* BaFe₂Cu₄ [#139]: ML-r²SCAN C11 135 GPa